These calculated values have been blurred a little, so none is exact

According to approximate r²SCAN, Cu migration by the interstitial mechanism in GaN (P63mc) (wurtzite, charge +1) has a migration barrier (within the (0 0 1) plane) of 0.58 eV.
At the approximate HSE06 level, H in an interstitial position adjacent to a vacancy on the In sublattice (H$_\text{i}$–V$_\text{In}$) in indium gallium zinc oxide (InGaZnO$_{4}$) (P2/m, monoclinic) (ordered alloy phase) (remark: v_In–H_i(+2) can rearrange into a lower defect; the host may rearrange around v_In–H_i(+2); the host may rearrange around v_In–H_i(+1)) shows a transition level above valence band (+2/+1) of 0.46 eV.
According to approximate HSE06, H in an interstitial position adjacent to a Cl dopant on an O site (H$_\text{i}$–Cl$_\text{O}$) in beta-gallium sesquioxide has a binding energy (positive if they attract) (between neutral defects) of -0.54 eV.
According to approximate HSE06, a Zn dopant on an Al site adjacent to a Hf dopant on an Al site (ZnAl–HfAl) in wurtzite aluminium nitride (P6$_{3}$mc, hexagonal) has a binding energy (positive if they attract) (Hf_Al(+1) + Zn_Al(-1) → Hf_Al–Zn_Al(0)) of 0.42 eV.